Values estimated by a neural network for known or invented materials:

At the ML-r2SCAN+rVV10 level, SrHfO3 (001) (Pnma) on a SrIn2P2 (0001) (P63/mmc) substrate shows an interface dipole of -1.01 eV.